Output of a DFT surrogate for known or invented materials (not calculations).

When Th4Zn12P18S5N40 (No. 156) is calculated with ML-HSE06, the predicted energy band gap is 3.9 eV.
When SrPr2O3S (No. 160) is calculated with ML-DD-r2SCANH with spin-orbit coupling (remark: 4f levels left out), the predicted energy band gap is 4.9 eV.
We ran ML-HSE06 on Li2CdTiSe4 (No. 121) and found that its predicted energy band gap is 2.5 eV.
When SrZnTi2O6 (No. 15) is calculated with ML-HSE06, the predicted energy band gap is 5.2 eV.
We ran ML-HSE06 on Y2GaBiP (No. 71) and found that its predicted energy band gap is 0.0 eV.
When Mg2Mn(AsO4)2 (No. 2) is calculated with ML-HSE06, the predicted energy band gap is 3.6 eV.
We ran ML-HSE06 on Ba4B2ON4 (P321) and found that its predicted energy band gap is 3.4 eV.
We ran ML-HSE06 on Na15Al2GaSi6 (No. 35) and found that its predicted energy band gap is 0.4 eV.
We ran ML-HSE06 on NdSc(AsO4)2 (P-3m1) (remark: 4f levels left out) and found that its predicted energy band gap is 5.6 eV.
We ran ML-HSE06 on Cd2Fe3V6TeO24 (No. 62) and found that its predicted energy band gap is 1.3 eV.
We ran ML-HSE06 on La2NiCoO6 (R-3) and found that its predicted energy band gap is 1.2 eV.
When KLiPaO3 (I212121) is calculated with ML-HSE06, the predicted energy band gap is 1.9 eV.